# Surrogate-model predictions for known or invented materials (not calculations)

We ran ML-r²SCAN on ZnSnP2 (zinc tin diphosphide) (P-4m2) and found that its ionic contribution to the dielectric constant is 2.27. We ran ML-r2SCAN and r2SCAN+rVV10 on Na21Ga2B3As12 (P-1) and found that its ionic contribution to the dielectric constant is 5.8. When Gd(NO3)3 (P2_1/c) is calculated with ML-r²SCAN, the ionic contribution to the dielectric constant is 3.24. We ran ML-r²SCAN on Ag2KAsO4 (P1) and found that its ionic contribution to the dielectric constant is 5.6. We ran ML-r2SCAN and r2SCAN+rVV10 on Mn2Zn3O5 (P-1) and found that its ionic contribution to the dielectric constant is 7.6. When Ga2GeTe (I-42d) is calculated with ML-r2SCAN and r2SCAN+rVV10, the ionic contribution to the dielectric constant is 2.46. When Cs2PdH4 (I4/mmm) is calculated with ML-r²SCAN, the ionic contribution to the dielectric constant is 3.09. When Mg2SnS4 (I-42m) is calculated with ML-r²SCAN, the ionic contribution to the dielectric constant is 2.59. We ran ML-r2SCAN+U and HSE06 on SrTi8O16 (P-1) and found that its ionic contribution to the dielectric constant is 34.3. When Ba2CeO4 (Pbam) is calculated with ML-r²SCAN, the ionic contribution to the dielectric constant is 16.7. When Sn3GeO5 (P2_1) is calculated with ML-r²SCAN, the ionic contribution to the dielectric constant is 20.4. When Ba3SbAsO11 (P-1) is calculated with ML-r2SCAN and r2SCAN+rVV10, the ionic contribution to the dielectric constant is 8.4. We ran ML-r²SCAN on CaSrSi4O4N4 (P1) and found that its ionic contribution to the dielectric constant is 7.4. When CuSO4 (cupric sulfate) (Pnma) is calculated with ML-r2SCAN and r2SCAN+rVV10, the ionic contribution to the dielectric constant is 4.6. We ran ML-r2SCAN+U and HSE06 on ZrNi6GeRuO12 (Fm-3m) and found that its ionic contribution to the dielectric constant is 6.7. When InNO4 (Pnc2) is calculated with ML-r²SCAN, the ionic contribution to the dielectric constant is 4.7. We ran ML-r2SCAN and r2SCAN+rVV10 on Cs2S2 (dicesium disulfide) (P-62m) and found that its ionic contribution to the dielectric constant is 2.41. We ran ML-r²SCAN on Rb2YAcO4 (P2/m) and found that its ionic contribution to the dielectric constant is 15.1. We ran ML-r²SCAN on Ca3ZnTa2O9 (P-3m1) and found that its ionic contribution to the dielectric constant is 48. When Ag4IBrF2 (P1) is calculated with ML-r²SCAN, the ionic contribution to the dielectric constant is 5.6. When Cu2ZrO5 (P-1) is calculated with ML-r2SCAN and HSE06, the ionic contribution to the dielectric constant is 8.8. We ran ML-r²SCAN on Tl4SiO4 (thallium(I) orthosilicate) (P4_2/n) and found that its ionic contribution to the dielectric constant is 11.0. When CaCr2S4 (Pmmn) is calculated with ML-r2SCAN and HSE06, the ionic contribution to the dielectric constant is 4.37. When Ba3In2As4 (Pnnm) is calculated with ML-r2SCAN and r2SCAN+rVV10, the ionic contribution to the dielectric constant is 8.7. When CaGaSbO5 (C2/c) is calculated with ML-r²SCAN, the ionic contribution to the dielectric constant is 8.6. When GaGeSe (R-3m) is calculated with ML-r2SCAN and r2SCAN+rVV10, the ionic contribution to the dielectric constant is 1.85. We ran ML-r²SCAN on Ba4Sr2Pu3O12 (Cmmm) and found that its ionic contribution to the dielectric constant is 20.8. We ran ML-r²SCAN on Al5AgW2Se2O16 (P21) and found that its ionic contribution to the dielectric constant is 6.1. We ran ML-r2SCAN and HSE06 on Ag4B8C3Cl8F16 (I-4) and found that its ionic contribution to the dielectric constant is 1.66. When La2W3O10(TeO3)2 (C2/c) is calculated with ML-r²SCAN, the ionic contribution to the dielectric constant is 12.6. We ran ML-r²SCAN on Li2CaHfC4O11 (P2) and found that its ionic contribution to the dielectric constant is 5.2. We ran ML-r²SCAN on Mg2(AsO4)(OH) (P-1) and found that its ionic contribution to the dielectric constant is 3.74.